Crystal & Symmetry & Case & Theory & Remark & Result \\
\hline
Ge0.46Te0.28Sb0.26 glass & - & - & ML-r²SCAN with HSE06's shift & a learned potential made the glass; this method failed a lab check & predicted optical band gap (Tauc) 0.28 eV \\
Co2RuAl3 & P-3m1 & - & ML-r2SCAN meta-GGA & - & K0 198 GPa \\
ordered In0.5Ga0.5N & R3m & indium vacancy (V(In)) diffusion, ion charge: 2, path: the easiest & ML-r²SCAN on a learned potential's paths & - & diffusion barrier 1.51 eV \\
V-Pt compound V7Pt2 & P-31m & - & ML-r2SCAN meta-GGA & - & K0 218 GPa \\
(001)-oriented ordered Ba0.5Sr0.5PtO3 surface & P21/m & from the bulk band edges & ML-r2SCAN meta-GGA & - & E_vac − E_VBM 3.96 eV \\
Zr7TcO16 & P1 & - & ML-r2SCAN meta-GGA & - & effective mass of electrons 16.9 mₑ \\
Ca5Al7GeSb6P & P2/c & Sr on Ca's site & ML-r²SCAN+rVV10 with HSE06 band edges & further charges may be stable & (1+/0) charge transition level above the VBM 0.01 eV \\
Rb4CdBi12Sb6Ge4 & R-3 & - & ML-r2SCAN meta-GGA & - & modulus of elasticity in shear 10.2 GPa \\